Rough figures, taken from calculations and perturbed at random

Within approximate HSE06 hybrid DFT, Cr hopping between interstitial positions in Ge (1+ charge state, unpaired electrons: 5) is found to have an E$_m$ (3D) of 0.46 eV. Sb hopping between interstitial positions in α-quartz SiO$_2$ (P3$_2$21, trigonal) (3+ charge state) was studied in approximate r2SCAN meta-GGA (remark: The lowest form's or the saddle's largest moves, in the smaller cell and then in HSE06, add up to over 0.8 Å, so HSE06's value is less sure), where its E$_{mig}$ along [0 0 1] equals 0.58 eV. Sn-vacancy-assisted migration of Sn-site Ti in rutile SnO$_2$ (P4$_2$/mnm, tetragonal) (4- charge state) was studied in approximate HSE06 hybrid DFT, where its E$_{mig}$ along [0 0 1] equals 3.01 eV. Within approximate HSE06 hybrid DFT, In migration by the vacancy mechanism in Al2O3 (R-3c) (corundum, on Al's site, paired with a vacancy of Al, charge -3) is found to have an E$_m$ (3D) of 2.68 eV. Cl hopping between interstitial positions in GaSb (1- charge state) was studied in approximate r2SCAN meta-GGA, where its E$_m$ (3D) equals 1.24 eV. Within approximate HSE06 hybrid DFT, P migration by the interstitial mechanism in TiO2 (P42/mnm) (rutile, charge +5) (remark: In r2SCAN a form with the displaced host atom further from the guest, or the host further rearranged, lies up to 0.5 eV below the lowest compact form) is found to have an E$_{mig}$ along [0 0 1] of 0.48 eV. Ru hopping between interstitial positions in tetragonal SrTiO$_3$ (I4/mcm, tetragonal) (1+ charge state, unpaired electrons: 1) was studied in approximate HSE06 hybrid DFT (remark: The search reached its limit of time before it had tried every likely hop, so a lower path is likelier than usual; The lowest form's or the saddle's largest moves, in the smaller cell and then in HSE06, add up to over 0.8 Å, so HSE06's value is less sure), where its E$_m$ (3D) equals 2.26 eV. Within approximate r2SCAN meta-GGA, W-vacancy-assisted migration of W-site Al in W is found to have an E$_m$ (3D) of 2.08 eV.